Machine-learning estimates, not calculations

crystal & functional & remark & work of separation [J/m²] \\
\hline
LaNi$_2$ (111) on top of tantalum nitride (11-20) (P-6m2) & ML-r²SCAN+rVV10 & - & 3.5 \\
titanium aluminum carbide 312 (0001) on top of neodymium monotelluride (100) & ML-r²SCAN+rVV10 & - & 2.1 \\
Sc$_3$InN (100) on top of titanium diselenide (0001) & ML-r²SCAN+rVV10 & - & 1.9 \\
Mo$_3$Ga (100) on top of nickel chloride (0001) & ML-r²SCAN+rVV10 & this method failed a lab check: work of separation & 0.7 \\
tantalum(V) nitride (001) on top of BiGaO$_3$ (100) & ML-r²SCAN+rVV10 & - & 2 \\
Ti$_6$Ge$_5$ (010) on top of HoMg (100) & ML-r²SCAN+rVV10 & - & 2.7 \\
Pm-3m YPt3(100) on P42/mnm ZnF2(100) & ML-r²SCAN+rVV10 & this method failed a lab check: work of separation & 1.4 \\
copper zinc silicon sulfide (010) on top of KTbS$_2$ (0001) & ML-r²SCAN+rVV10 & - & 0.2 \\
rhodium(III) sulfide (100) on top of magnesium oxide (100) & ML-r²SCAN+rVV10 & - & 0.6 \\
diyttrium carbide (10-14) on top of Nb$_3$Te (100) & ML-r²SCAN+rVV10 & - & 2.7 \\
hexagonal cobalt (10-10) on top of zirconium digermanide (021) & ML-r²SCAN+rVV10 & - & 2.9 \\
Y$_4$C$_5$ (010) on top of Zr$_5$Te$_6$ (11-20) & ML-r²SCAN+rVV10 & - & 2.7 \\
LuRh$_2$ (100) on top of hexagonal molybdenum ditelluride (0001) & ML-r²SCAN+rVV10 & this method failed a lab check: work of separation & 1.3 \\
neodymium monoselenide (100) on top of cubic carbon (110) & ML-r²SCAN+rVV10 & this method failed a lab check: work of separation & 2.4 \\
lanthanum monotelluride (100) on top of Na$_2$HgO$_2$ (001) & ML-r²SCAN+rVV10 & this method failed a lab check: work of separation & 1.7 \\
Sr$_2$Ru$_3$O$_{10}$ (10-1) on top of NdCd (100) & ML-r²SCAN+rVV10 & - & 6 \\
SrSn (010) on top of body-centered cubic tungsten (110) & ML-r²SCAN+rVV10 & - & 1.8 \\
P-3m1 Pr2O3(0001) on R-3m RbSmO2(10-11) & ML-r²SCAN+rVV10 & - & 0.7 \\
cubic strontium zirconate (100) on top of tin(IV) fluoride (001) & ML-r²SCAN+rVV10 & - & 0.6 \\
hafnium (0001) on top of Zr$_2$Ni (211) & ML-r²SCAN+rVV10 & - & 3.7 \\
lithium antimonide (110) on top of cubic zirconia (110) & ML-r²SCAN+rVV10 & - & 1.6 \\
gold (110) on top of HfSiS (001) & ML-r²SCAN+rVV10 & - & 0.9 \\
Fd-3m ZnAl2O4(110) on R-3m Ba3As2O8(01-12) & ML-r²SCAN+rVV10 & - & 1.7 \\
lutetium (10-11) on top of tantalum nitride (10-11) (P-6m2) & ML-r²SCAN+rVV10 & - & 3.3 \\
Ir$_4$Si$_5$ (001) on top of strontium disulfide (112) & ML-r²SCAN+rVV10 & this method failed a lab check: work of separation & 1.4 \\
GeAsSe (001) on top of BiGaO$_3$ (100) & ML-r²SCAN+rVV10 & - & 0.4 \\
Pm-3m ThTe(110) on I-42m Cu2ZnGeS4(110) & ML-r²SCAN+rVV10 & this method failed a lab check: work of separation & 1.3 \\
P-3m1 Ta2C(01-11) on I41/amd Sn(100) & ML-r²SCAN+rVV10 & - & 2.4 \\
AuSn (10-10) on top of lanthanum tristannide (111) & ML-r²SCAN+rVV10 & - & 1.3 \\
YPt$_2$ (111) on top of iridium oxide (101) & ML-r²SCAN+rVV10 & - & 4.4 \\
nickel(II) sulfide (02-21) on top of calcium orthostannate (010) & ML-r²SCAN+rVV10 & this method failed a lab check: work of separation & 0.9 \\
lanthanum copper oxysulfide (001) on top of gallium phosphide (111)B & ML-r²SCAN+rVV10 & - & 1.9 \\